Calculated results with some random noise added

| Compound | Symmetry | System | Method | Remark | Result |
|---|---|---|---|---|---|
| 4H-SiC | - | F on C's site next to interstitial O | approximate HSE06 | - | neutral binding energy 4.89 eV |
| wurtzite GaN | P63mc | As_N substitution paired with B replacing a Ga atom | approximate HSE06 | - | charge-conserving binding energy for As_N(+1) + B_Ga(+1) → As_N–B_Ga(+2) 1.34 eV |
| sapphire (Al2O3) | - | C_O-Cu_i complex | approximate HSE06 | a level of C_O–Cu_i may be missing | neutral-state association energy 6.25 eV |
| monoclinic HfO2 | P21/c | C_O-V_O pair | approximate HSE06 | - | transition level above valence band (+4/0) 2.7 eV |